Within ML-r2SCAN+rVV10 with HSE06 band edges, a film of hexagonal BN(0001) on Cu2O(110), lattice match 2 is found to have a hole barrier from BN into Cu2O of -2.60 eV.
Within ML-r2SCAN, over all directions, monoclinic In4Sb2Te9 (space group P2_1/m) is found to have a conduction-band effective mass of 0.34 mₑ.